Estimated by a model fitted to DFT

TiSi2 in Fddd, O migration by the vacancy mechanism, C54, on Ti's site, paired with a vacancy of Ti
functional: ML-r²SCAN
migration barrier: 4 eV

silicon(IV) oxide in P3₂21, No. 154, interstitial Hf diffusion, α-quartz, charge state 0
functional: ML-estimated HSE
migration barrier: 1.34 eV

Co in P63/mmc, Cr migration by the vacancy mechanism, hcp, on Co's site, paired with a vacancy of Co
functional: surrogate r²SCAN
migration barrier: 0.77 eV

ordered Si₀.₅Ge₀.₅ in F4̄3m, No. 216, interstitial Ta diffusion, ordered zinc-blende, charge state +3
functional: surrogate HSE
migration barrier: 1.97 eV